NbCo4Ni8P8 (space group Cm, monoclinic)
functional: ML-HSE06
estimated electronic band gap: 0.00 eV

LaTa3O9 (space group P-1, triclinic)
functional: ML-DD-r²SCANH with spin-orbit coupling
estimated electronic band gap: 5.10 eV

PdSi3As2 (space group P1, triclinic)
functional: ML-HSE06
estimated electronic band gap: 0.30 eV

Li2ZnF4 (space group P4122)
functional: ML-HSE06
estimated electronic band gap: 7.76 eV

tin(II) oxide carbodiimide (space group P2_1/c, monoclinic)
functional: ML-DD-r²SCANH
estimated electronic band gap: 2.53 eV

KCaCdIn2F11 (space group P-1, triclinic)
functional: ML-DD-r²SCANH with spin-orbit coupling
estimated electronic band gap: 10.09 eV

Zr15PoO32 (space group P1, triclinic)
functional: ML-HSE06
estimated electronic band gap: 4.27 eV

Ag6AlSb (space group P4/mmm)
functional: ML-HSE06
estimated electronic band gap: 0.00 eV

Cd2Si2Sb3P (space group C2, monoclinic)
functional: ML-DD-RSH-CAM with spin-orbit coupling
estimated electronic band gap: 0.96 eV

Ca8Sb2S5 (space group P3m1, trigonal)
functional: ML-HSE06
estimated electronic band gap: 0.88 eV

Zn3BeS4 (space group P-43m)
functional: ML-G0W0 with spin-orbit coupling
estimated electronic band gap: 4.45 eV

Al2I5Br (space group P1)
functional: ML-HSE06
estimated electronic band gap: 4.22 eV

C5H8N2O4S (space group P2_1/c, monoclinic)
functional: ML-evGW0
estimated electronic band gap: 6.89 eV

MoSe7F48 (space group Im-3m, cubic)
functional: ML-HSE06
estimated electronic band gap: 5.58 eV

MgCaAl2GeTe3 (space group Pmc2_1, orthorhombic)
functional: ML-HSE06
estimated electronic band gap: 1.36 eV

LaRuF6 (space group Fm-3m, cubic)
functional: ML-HSE06
estimated electronic band gap: 2.59 eV